Neural-network predictions (not simulated directly):

Au₇Rh in Fm3̄m
functional: ML-r²SCAN
Fermi-level density of states: 0.482 per eV per atom